Estimated by a model fitted to DFT

MgB2 (10-10) (P6/mmm)/Mo5Si3 (110) (I4/mcm) interface
functional: ML-predicted r2SCAN+rVV10
work of interfacial separation: 4.48 J/m²

RbErO2 (10-14) (R-3m)/SiO2 (10-11) (P3221) interface
functional: ML-predicted r2SCAN+rVV10
work of interfacial separation: 2.01 J/m²